Surrogate-model predictions

{"compound": "Nb (110) bonded to MnP-type NiSi (210)", "method": "ML-r2SCAN+rVV10", "remark": "this method has passed no lab check, and failed one on pairs that react", "work of separation [J m⁻²]": 3.71}
{"compound": "hexagonal Pr (0001)/cubic PrHg (111) junction", "method": "ML-r2SCAN+rVV10", "work of separation [J m⁻²]": 1.86}
{"compound": "tetragonal Zr3Te (110)/hexagonal Ti (10-11) junction", "method": "ML-r2SCAN+rVV10", "work of separation [J m⁻²]": 3.82}
{"compound": "R-3m LiPb(01-12) on Pm-3m TlBr(110)", "method": "ML-r2SCAN+rVV10", "remark": "this method failed a lab check: work of separation", "work of separation [J m⁻²]": 0.48}